Estimates, from a fitted model

For each compound: ML-estimated Young modulus [GPa]; ML-estimated volume per atom [Å³]; ML-estimated coefficient of thermal conductivity [W/(cm K)]
MnSn₀.₁₅Ga₀.₀₁₆₇Zn₀.₁₆₆₇C₀.₃₃₃₃, 179 12.3 0.0435
TiPb₄CO₄, 56 18.7 0.0257
Ti₀.₁Hf₀.₉N, 412 11.4 0.417
Sr2CoCuN2 (Pmmm), 114 17.6 0.0310
Ce3MoO9, 143 13.7 0.0342
Li₄HfGe₂ (R3̄m, no. 166), 72 17.0 0.0198
YCdSO, 98 18.4 0.0274
Ir₀.₁Kr₀.₉, 7.5 41 0.0193
Ti₀.₁₅Nb₀.₈₅Ge, 260 16.4 0.072
Mo0.768Ti0.032B1.9C0.1 (P6/mmm), 445 8.4 0.472
FeRhSi, 210 12.6 0.064
Cd₀.₉₅Mg₀.₀₅, 55 22 0.61
ScCuCdSe3, 63 22 0.0124
Hf₃Al₀.₇Si₁.₃, 217 18.6 0.136
Mn0.9Ag0.1, 155 14.0 0.107
KPWO6 (P21/c), 92 14.2 0.0237
Mn0.8Ni1.2Ga, 131 12.8 0.152
TaTiNbInRhC₅, 284 11.5 0.128
Pr₂Zr₃Si₄, 171 21 0.128
LiInSi₂, 76 19.3 0.143
RbGePO₅, 116 13.9 0.0243
Ti₃Si₀.₁₃Ge₀.₈₇C₂ (P6₃/mmc, no. 194), 320 12.2 0.347
Sr₀.₄₂Ni₄Sb₅.₈₅Si₆.₁₅, 124 19.3 0.180
Fe0.94V0.06N, 177 10.0 0.196